Output of a DFT surrogate for real and hypothetical materials:

Compound  Functional  Remark  Result
InₓGa₁₋ₓN (x = 0.125)/InₓGa₁₋ₓN (x = 0.1875), pseudomorphic on Al₀.₅Ga₀.₅N(0001)  ML-HSE06 + spin-orbit coupling  this method failed a lab check  VBO (In₀.₁₂₅Ga₀.₈₇₅N − In₀.₁₈₇₅Ga₀.₈₁₂₅N) -0.07 eV
Hg₀.₃₁₂₅Mg₀.₆₈₇₅Se₀.₁₈₇₅Te₀.₈₁₂₅/Zn₀.₁₂₅Cd₀.₁₂₅Mg₀.₇₅Te, pseudomorphic on CdTe(001)  ML-HSE06 + spin-orbit coupling  this method failed a lab check  VBO (Hg₀.₃₁₂₅Mg₀.₆₈₇₅Se₀.₁₈₇₅Te₀.₈₁₂₅ − Zn₀.₁₂₅Cd₀.₁₂₅Mg₀.₇₅Te) 0.19 eV
AlₓGa₁₋ₓAs (x = 0.4375)/Al₀.₆₈₇₅Ga₀.₃₁₂₅As₀.₅₆₂₅P₀.₄₃₇₅, pseudomorphic on GaAs(001)  ML-HSE06 + spin-orbit coupling  this method failed a lab check  VBO (Al₀.₄₃₇₅Ga₀.₅₆₂₅As − Al₀.₆₈₇₅Ga₀.₃₁₂₅As₀.₅₆₂₅P₀.₄₃₇₅) 0.29 eV
CdTe/Hg₀.₁₈₇₅Cd₀.₈₁₂₅Se₀.₁₈₇₅Te₀.₈₁₂₅, pseudomorphic on Zn₀.₁₂₅Cd₀.₈₇₅Te(001)  ML-HSE06 + spin-orbit coupling  this method failed a lab check  VBO (CdTe − Hg₀.₁₈₇₅Cd₀.₈₁₂₅Se₀.₁₈₇₅Te₀.₈₁₂₅) -0.03 eV
InₓAl₁₋ₓSb (x = 0.9375)/MgTe, pseudomorphic on InSb(110)  ML-HSE06 + spin-orbit coupling  this method failed a lab check  VBO (In₀.₉₃₇₅Al₀.₀₆₂₅Sb − MgTe) 1.49 eV
AlAs/InAs₁₋ₓPₓ (x = 0.3125), pseudomorphic on InP(001)  ML-HSE06 + spin-orbit coupling  this method failed a lab check  VBO (AlAs − InAs₀.₆₈₇₅P₀.₃₁₂₅) -0.37 eV
AlAs0.875P0.125/Al0.1875Ga0.8125As0.8125P0.1875 on GaAs(001)  ML-HSE06 + spin-orbit coupling  this method failed a lab check  VBO (AlAs₀.₈₇₅P₀.₁₂₅ − Al₀.₁₈₇₅Ga₀.₈₁₂₅As₀.₈₁₂₅P₀.₁₈₇₅) -0.47 eV
InₓGa₁₋ₓAs (x = 0.125)/Zn₀.₈₇₅Cd₀.₁₂₅S₀.₆₂₅Te₀.₃₇₅, pseudomorphic on GaAs(001)  ML-HSE06 + spin-orbit coupling  this method failed a lab check  VBO (In₀.₁₂₅Ga₀.₈₇₅As − Zn₀.₈₇₅Cd₀.₁₂₅S₀.₆₂₅Te₀.₃₇₅) 0.47 eV
MgS₁₋ₓSeₓ (x = 0.8125)/In₀.₁₂₅Al₀.₈₇₅As₀.₅₆₂₅Sb₀.₄₃₇₅, pseudomorphic on Zn₀.₁₂₅Mg₀.₈₇₅Se(110)  ML-HSE06 + spin-orbit coupling  this method failed a lab check  VBO (MgS₀.₁₈₇₅Se₀.₈₁₂₅ − In₀.₁₂₅Al₀.₈₇₅As₀.₅₆₂₅Sb₀.₄₃₇₅) -2.19 eV
In₀.₁₂₅Al₀.₂₅Ga₀.₆₂₅As/AlAs₀.₈₁₂₅P₀.₁₂₅Sb₀.₀₆₂₅, pseudomorphic on Al₀.₅₆₂₅Ga₀.₄₃₇₅As(001)  ML-HSE06 + spin-orbit coupling  this method failed a lab check  VBO (In₀.₁₂₅Al₀.₂₅Ga₀.₆₂₅As − AlAs₀.₈₁₂₅P₀.₁₂₅Sb₀.₀₆₂₅) 0.37 eV
In₀.₅Ga₀.₅As₀.₈₇₅P₀.₁₂₅/In₀.₁₈₇₅Al₀.₈₁₂₅As₀.₈₁₂₅P₀.₁₈₇₅, pseudomorphic on GaAs(001)  ML-HSE06 + spin-orbit coupling  this method failed a lab check  VBO (In₀.₅Ga₀.₅As₀.₈₇₅P₀.₁₂₅ − In₀.₁₈₇₅Al₀.₈₁₂₅As₀.₈₁₂₅P₀.₁₈₇₅) 0.59 eV
ZnTe/InₓAl₁₋ₓAs (x = 0.6875), pseudomorphic on InP(110)  ML-HSE06 + spin-orbit coupling  this method failed a lab check  VBO (ZnTe − In₀.₆₈₇₅Al₀.₃₁₂₅As) 0.18 eV
GaSb/InₓAl₁₋ₓAs (x = 0.375), pseudomorphic on GaSb(001)  ML-HSE06 + spin-orbit coupling  this method failed a lab check  VBO (GaSb − In₀.₃₇₅Al₀.₆₂₅As) 0.70 eV
In0.5Ga0.5As0.9375Sb0.0625/Zn0.5625Cd0.4375Se on InP(001)  ML-HSE06 + spin-orbit coupling  this method failed a lab check  VBO (In₀.₅Ga₀.₅As₀.₉₃₇₅Sb₀.₀₆₂₅ − Zn₀.₅₆₂₅Cd₀.₄₃₇₅Se) 0.91 eV
In0.75Al0.25As0.4375P0.5625/In0.4375Al0.3125Ga0.25As0.875Sb0.125 on InAs0.125P0.875(001)  ML-HSE06 + spin-orbit coupling  this method failed a lab check  VBO (In₀.₇₅Al₀.₂₅As₀.₄₃₇₅P₀.₅₆₂₅ − In₀.₄₃₇₅Al₀.₃₁₂₅Ga₀.₂₅As₀.₈₇₅Sb₀.₁₂₅) -0.34 eV
InₓAl₁₋ₓP (x = 0.6875)/In₀.₂₅Al₀.₇₅As₀.₇₅P₀.₂₅, pseudomorphic on Al₀.₅₆₂₅Ga₀.₄₃₇₅As(001)  ML-HSE06 + spin-orbit coupling  this method failed a lab check  VBO (In₀.₆₈₇₅Al₀.₃₁₂₅P − In₀.₂₅Al₀.₇₅As₀.₇₅P₀.₂₅) -0.13 eV
In0.1875Ga0.8125As0.0625Sb0.9375/Zn0.3125Cd0.6875Se0.9375Te0.0625 on InAs(001)  ML-HSE06 + spin-orbit coupling  this method failed a lab check  VBO (In₀.₁₈₇₅Ga₀.₈₁₂₅As₀.₀₆₂₅Sb₀.₉₃₇₅ − Zn₀.₃₁₂₅Cd₀.₆₈₇₅Se₀.₉₃₇₅Te₀.₀₆₂₅) 1.33 eV
AlₓGa₁₋ₓN (x = 0.625)/In₀.₁₈₇₅Al₀.₅Ga₀.₃₁₂₅N, pseudomorphic on GaN(0001)  ML-HSE06 + spin-orbit coupling  this method failed a lab check  VBO (Al₀.₆₂₅Ga₀.₃₇₅N − In₀.₁₈₇₅Al₀.₅Ga₀.₃₁₂₅N) -0.25 eV
InAs₁₋ₓSbₓ (x = 0.0625)/In₀.₅Al₀.₅As₀.₅₆₂₅Sb₀.₄₃₇₅, pseudomorphic on InAs(001)  ML-HSE06 + spin-orbit coupling  this method failed a lab check  VBO (InAs₀.₉₃₇₅Sb₀.₀₆₂₅ − In₀.₅Al₀.₅As₀.₅₆₂₅Sb₀.₄₃₇₅) -0.03 eV
InₓAl₁₋ₓP (x = 0.9375)/In₀.₁₈₇₅Al₀.₂₅Ga₀.₅₆₂₅As₀.₃₁₂₅Sb₀.₆₈₇₅, pseudomorphic on InP(001)  ML-HSE06 + spin-orbit coupling  this method failed a lab check  VBO (In₀.₉₃₇₅Al₀.₀₆₂₅P − In₀.₁₈₇₅Al₀.₂₅Ga₀.₅₆₂₅As₀.₃₁₂₅Sb₀.₆₈₇₅) -1.01 eV
In0.4375Al0.5Ga0.0625Sb/Al0.6875Ga0.3125Sb on GaSb(001)  ML-HSE06 + spin-orbit coupling  this method failed a lab check  VBO (In₀.₄₃₇₅Al₀.₅Ga₀.₀₆₂₅Sb − Al₀.₆₈₇₅Ga₀.₃₁₂₅Sb) 0.21 eV
Si0.90625Sn0.09375/Si0.9375Ge0.0625 on Si0.75Ge0.25(110)  ML-HSE06 + spin-orbit coupling  this method failed a lab check  VBO (Si₀.₉₀₆₂₅Sn₀.₀₉₃₇₅ − Si₀.₉₃₇₅Ge₀.₀₆₂₅) 0.26 eV
GaAs0.5625Sb0.4375/In0.75Ga0.25As0.8125P0.1875 on GaAs(001)  ML-HSE06 + spin-orbit coupling  this method failed a lab check  VBO (GaAs₀.₅₆₂₅Sb₀.₄₃₇₅ − In₀.₇₅Ga₀.₂₅As₀.₈₁₂₅P₀.₁₈₇₅) 0.41 eV
Si₁₋ₓGeₓ (x = 0.28125)/Si₁₋ₓGeₓ (x = 0.96875), pseudomorphic on Si₀.₂₅Ge₀.₇₅(110)  ML-HSE06 + spin-orbit coupling  this method failed a lab check  VBO (Si₀.₇₁₈₇₅Ge₀.₂₈₁₂₅ − Si₀.₀₃₁₂₅Ge₀.₉₆₈₇₅) -0.52 eV
Hg₀.₆₈₇₅Zn₀.₃₁₂₅Se₀.₇₅Te₀.₂₅/InₓAl₁₋ₓAs (x = 0.5), pseudomorphic on InP(001)  ML-HSE06 + spin-orbit coupling  this method failed a lab check  VBO (Hg₀.₆₈₇₅Zn₀.₃₁₂₅Se₀.₇₅Te₀.₂₅ − In₀.₅Al₀.₅As) 0.26 eV
AlₓGa₁₋ₓAs (x = 0.5625)/In₀.₁₂₅Al₀.₈₇₅As₀.₁₂₅P₀.₈₇₅, pseudomorphic on GaAs(001)  ML-HSE06 + spin-orbit coupling  this method failed a lab check  VBO (Al₀.₅₆₂₅Ga₀.₄₃₇₅As − In₀.₁₂₅Al₀.₈₇₅As₀.₁₂₅P₀.₈₇₅) 0.50 eV
GaSb/HgₓMg₁₋ₓSe (x = 0.625), pseudomorphic on AlP₀.₅Sb₀.₅(110)  ML-HSE06 + spin-orbit coupling  this method failed a lab check  VBO (GaSb − Hg₀.₆₂₅Mg₀.₃₇₅Se) 1.35 eV
In₀.₁₈₇₅Al₀.₁₈₇₅Ga₀.₆₂₅P/InₓGa₁₋ₓAs (x = 0.375), pseudomorphic on GaAs(001)  ML-HSE06 + spin-orbit coupling  this method failed a lab check  VBO (In₀.₁₈₇₅Al₀.₁₈₇₅Ga₀.₆₂₅P − In₀.₃₇₅Ga₀.₆₂₅As) -0.62 eV
AlₓGa₁₋ₓAs (x = 0.0625)/Si₁₋ₓGeₓ (x = 0.65625), pseudomorphic on In₀.₂₅Ga₀.₇₅As(110)  ML-HSE06 + spin-orbit coupling  this method failed a lab check  VBO (Al₀.₀₆₂₅Ga₀.₉₃₇₅As − Si₀.₃₄₃₇₅Ge₀.₆₅₆₂₅) -0.40 eV
Al0.75Ga0.25As0.25Sb0.75/Hg0.6875Cd0.3125Se on GaSb(001)  ML-HSE06 + spin-orbit coupling  this method failed a lab check  VBO (Al₀.₇₅Ga₀.₂₅As₀.₂₅Sb₀.₇₅ − Hg₀.₆₈₇₅Cd₀.₃₁₂₅Se) 0.50 eV
Al₀.₁₈₇₅Ga₀.₈₁₂₅As₀.₉₃₇₅Sb₀.₀₆₂₅/Si₁₋ₓGeₓ (x = 0.96875), pseudomorphic on GaAs(001)  ML-HSE06 + spin-orbit coupling  this method failed a lab check  VBO (Al₀.₁₈₇₅Ga₀.₈₁₂₅As₀.₉₃₇₅Sb₀.₀₆₂₅ − Si₀.₀₃₁₂₅Ge₀.₉₆₈₇₅) -0.56 eV
Si0.3125Ge0.625Sn0.0625/In0.875Ga0.125As on Ge(001)  ML-HSE06 + spin-orbit coupling  this method failed a lab check  VBO (Si₀.₃₁₂₅Ge₀.₆₂₅Sn₀.₀₆₂₅ − In₀.₈₇₅Ga₀.₁₂₅As) 0.11 eV